Output of a DFT surrogate:

At the ML-r2SCAN+U level, Ti4Cr2Mg2O13 (C2/m) shows a hole effective mass mp* of 13.7 m_0.
According to ML-r2SCAN+U+rVV10, MnPb2CaI8 (P2/m) has a hole effective mass mp* of 1.10 m_0.
At the ML-r2SCAN+rVV10 level, Zn7CoBr12 (R-3) shows a hole effective mass mp* of 2.30 m_0.
According to ML-r2SCAN+U, NiNbSbO6 (P1) has a hole effective mass mp* of 5.1 m_0.